Properties predicted by machine learning for known or invented materials

When In0.25Al0.1875Ga0.5625As/MgS0.875Te0.125, coherently strained to (001)-oriented InP is calculated with ML-HSE06+SOC, the estimated first layer's gap is 0.96 eV. When In0.1875Al0.8125As/In0.1875Ga0.8125As, coherently strained to (001)-oriented InP is calculated with ML-HSE06+SOC, the estimated first layer's gap is 1.75 eV.